Estimated by a model fitted to DFT

InP (F-43m), Mn_In–V_In pair in the -3 charge state, zinc-blende
functional: surrogate HSE06
hopping barrier for long-range diffusion: 1.71 eV

diamond cubic Si (Fd-3m), P on Si's site next to interstitial vanadium (V, which isn't a vacancy)
functional: surrogate HSE
remark: shallow levels aren't counted
(2+/1+) charge transition level below the CBM: 0.65 eV

crystalline InGaZnO4, with Ga and Zn ordered in rows, single Zr atom replacing Zn in the first coordination shell of one In atom in an interstitial position
functional: estimated HSE06
binding energy associated with Zr_Zn(+2) + In_i(+1) + e⁻ → Zr_Zn–In_i(+2): -0.3 eV

2H-WSe2, nearest-neighbour pair of an extra Na atom between lattice sites and Ga substituting for W
functional: ML-estimated HSE06
energy released by the reaction Ga_W(-2) + Na_i(+1) → Ga_W–Na_i(-1): 0.87 eV

monoclinic Ga2O3, nearest-neighbour pair of the Ge-on-Ga substitution and the Y_Ga substitutional defect
functional: ML-estimated HSE06
binding energy (positive if they attract) (Ge_Ga(+1) + Y_Ga(0) → Ge_Ga–Y_Ga(+1)): 0.05 eV

ZnSe, interstitial Cr with charge 0, zinc-blende
functional: ML-estimated HSE06
energy barrier for diffusion (excluding formation): 0.6 eV

sapphire (Al2O3), first-neighbour pair formed by Te at a site normally held by O and substitutional N on the O site
functional: ML-estimated HSE06
binding energy (positive if they attract) (N_O(+3) + Te_O(+2) → N_O–Te_O(+5)): 0.5 eV

bixbyite In2O3 (Ia-3), one N atom in an interstitial position immediately neighbouring Hf at a site normally held by In
functional: ML-HSE06
remark: shallow levels aren't counted
E_C − ε(+2/+1): 1.07 eV

diamond-cubic Ge (Fd-3m), nearest-neighbour configuration of one P atom in place of a host Ge atom and S occupying one Ge site
functional: estimated HSE06
binding energy (attraction positive) for P_Ge(+1) + S_Ge(0) → P_Ge–S_Ge(+1): 0.92 eV

HfZrO4 (Pc), interstitial H beside substitutional Be on the Hf sublattice, an ordered alloy
functional: ML-estimated HSE06
fixed-charge binding energy for Be_Hf(-2) + H_i(+1) → Be_Hf–H_i(-1): 1.36 eV

SnO2 (P42/mnm), C(i) in the 0 charge state, rutile
functional: ML-HSE06
migration barrier: 1.57 eV

beta-Si3N4 (P63/m), complex of potassium at a silicon site and interstitial beryllium
functional: ML-estimated HSE06
defect-pair binding energy for K_Si(-3) + Be_i(0) → K_Si–Be_i(-3): 1.08 eV